Bi(0001) on PtCoO2(01−12) (delafossite structure) was studied in ML-r²SCAN+rVV10 (remark: this method failed a lab check), where its work of separation W_sep equals 0.93 J/m².

Within ML-r²SCAN+rVV10, an AgMg (110)/KMgF3 (110) stack (remark: this method failed a lab check) is found to have a work of separation W_sep of 0.68 J/m².